Output of a DFT surrogate for materials that may not exist (not calculations):

monoclinic RbVO<sub>2</sub>(SeO<sub>4</sub>)·H<sub>2</sub>O in P2<sub>1</sub>/c, no. 14 / ML-DFT-r2SCAN / isotopically pure average lattice thermal conductivity at 300 K (r2SCAN, BTE) 1.1 W/(m K)
Sc2InS4 in R-3 / ML-r2SCAN+D4 / estimated band gap E<sub>g</sub> 0.5 eV
junction between Al<sub>0.625</sub>Ga<sub>0.375</sub>As<sub>0.875</sub>Sb<sub>0.125</sub> and GaSb<sub>0.3125</sub>P<sub>0.6875</sub> on a (110) In<sub>0.1875</sub>Al<sub>0.8125</sub>As substrate / ML-HSE06+SOC (remark: this method failed a lab check) / conduction-band edge of GaP<sub>0.6875</sub>Sb<sub>0.3125</sub> above that of Al<sub>0.625</sub>Ga<sub>0.375</sub>As<sub>0.875</sub>Sb<sub>0.125</sub> -0.1 eV
amorphous Si0.9Sr0.1O1.9 on GaN / ML-r2SCAN with hybrid band edges (remark: a learned potential made the glass; this method failed a lab check) / ΔE<sub>c</sub> (Si<sub>0.9</sub>Sr<sub>0.1</sub>O<sub>1.9</sub> relative to GaN) 3.7 eV
monoclinic As1 Ba16 N8 O24 P7 in Cm, no. 8 / ML-DFT-r2SCAN / optical dielectric constant calculated with r2SCAN 3.5
amorphous AlLaO3 on Ga2AsSb / ML-r2SCAN with hybrid band edges (remark: a learned potential made the glass; this method failed a lab check) / ΔE<sub>c</sub> (AlLaO<sub>3</sub> relative to Ga<sub>2</sub>AsSb) 2.7 eV
rhombohedral indium monosulfide in R-3m, no. 166, F-on-S substitution (F<sub>S</sub>) / ML-r2SCAN+rVV10 with HSE06 band edges (remark: further charges may be stable) / trap level E<sub>t</sub> − E<sub>v</sub> (0/-1) 1.3 eV
rhombohedral ordered Sn<sub>0.125</sub>Ge<sub>0.875</sub>Te in R3m, no. 160, neutral Sn monovacancy (V<sub>Sn</sub>), Sn-rich / ML-r2SCAN+rVV10 / E<sub>form</sub> 0.1 eV